C9H7N3OS (P-1, no. 2) by ML-r2SCAN+rVV10 -> electron effective mass 6 m_e
AuGeSi (Amm2), neutral Si vacancy, Si-rich by ML-r²SCAN -> formation energy 1.6 eV
TiPt3/O-terminated diamond(001) contact by ML-r2SCAN with HSE06 band edges (remark: this method failed a lab check) -> electron barrier 3.2 eV
PbTiO3/CaHf0.5Ti0.5O3 on Sr0.5Ca0.5TiO3(001) by an ML model of a dielectric-dependent hybrid with spin–orbit coupling (remark: this method failed a lab check) -> electron barrier from the first layer into the second 1.2 eV
Sr0.5Ca0.5TiO3/PbSnO3 on KNbO3(001) by an ML model of a dielectric-dependent hybrid with spin–orbit coupling (remark: this method failed a lab check) -> hole barrier from the first layer into the second -0.3 eV
Pt6GaSb (P4/mmm, no. 123) by ML-r²SCAN -> estimated band gap 0.0 eV
amorphous W0.55Si0.45O1.411N0.76 by ML-r2SCAN with HSE06's shift (remark: a learned potential made the glass; this method failed a lab check) -> estimated Tauc gap 3.3 eV
amorphous Zr0.82Hf0.18O1.357N0.429 by ML-r2SCAN+rVV10 (remark: a learned potential made the glass) -> density 6.3 g/cm³
LaScO3/Sr0.5Pb0.5TiO3 on NdScO3(001) by an ML model of a dielectric-dependent hybrid with spin–orbit coupling (remark: this method failed a lab check) -> hole barrier from the first layer into the second -1.0 eV
La3CeO4Se3 (Amm2) by ML-r²SCAN -> shear modulus 36 GPa
Sr2Ca3CdTe2O10 (Immm, no. 71) by ML-HSE06 -> estimated band gap 1.9 eV
La2Pd5Sn3 (Ibam, no. 72) by ML-r²SCAN -> bulk modulus 101 GPa